{"compound": "CuAl3P2Se2", "space_group": "P-4m2", "system": "Co_Cu center", "method": "ML-r2SCAN with HSE06 band edges", "remark": "further charges may be stable", "(+/0) thermodynamic transition level above the valence band edge [eV]": 1.05}
{"compound": "Cu6Si7Te3S12", "space_group": "P321", "system": "Si_Cu center", "method": "ML-r2SCAN with HSE06 band edges", "remark": "further charges may be stable", "(+/0) thermodynamic transition level above the valence band edge [eV]": 1.30}
{"compound": "divanadium pentoxide", "space_group": "Pmmn", "system": "Li_i center", "method": "ML-r2SCAN+rVV10 with HSE06 band edges", "remark": "further charges may be stable", "(+/0) thermodynamic transition level above the valence band edge [eV]": 2.83}
{"compound": "chromium disilicide", "space_group": "P6222", "system": "N_Si center", "method": "ML-r2SCAN with HSE06 band edges", "remark": "further charges may be stable", "(+/0) thermodynamic transition level above the valence band edge [eV]": 0.35}
{"compound": "mercury(II) sulfide", "space_group": "P3221", "system": "U_Hg center", "method": "ML-DD-RSH-CAM", "remark": "further charges may be stable", "(+/0) thermodynamic transition level above the valence band edge [eV]": 2.19}
{"compound": "MgHg2Se3", "space_group": "Imm2", "system": "La_Hg center", "method": "ML-r2SCAN+rVV10 with HSE06 band edges", "remark": "further charges may be stable", "(+/0) thermodynamic transition level above the valence band edge [eV]": 0.96}
{"compound": "MgBe8P6", "space_group": "P2/c", "system": "Mg vacancy", "method": "ML-DD-RSH-CAM", "remark": "further charges may be stable", "(+/0) thermodynamic transition level above the valence band edge [eV]": 0.01}
{"compound": "lithium tetrachloroaurate(III)", "space_group": "C2/c", "system": "Au_Li center", "method": "ML-HSE", "remark": "further charges may be stable", "(+/0) thermodynamic transition level above the valence band edge [eV]": 1.28}
{"compound": "CaMgB14", "space_group": "Imma", "system": "Si_B center", "method": "ML-HSE", "remark": "further charges may be stable", "(+/0) thermodynamic transition level above the valence band edge [eV]": 1.74}
{"compound": "BaAgVO4", "space_group": "Cmcm", "system": "Ba_Ag center", "method": "ML-DD-RSH-CAM", "remark": "further charges may be stable", "(+/0) thermodynamic transition level above the valence band edge [eV]": 3.45}
{"compound": "platinous sulfide", "space_group": "P42/m", "system": "H_i center", "method": "ML-r2SCAN with HSE06 band edges", "remark": "further charges may be stable", "(+/0) thermodynamic transition level above the valence band edge [eV]": 1.23}
{"compound": "MgWO4", "space_group": "C2/m", "system": "Ga on Mg's site", "method": "ML-DD-RSH-CAM", "remark": "further charges may be stable", "(+/0) thermodynamic transition level above the valence band edge [eV]": 5.83}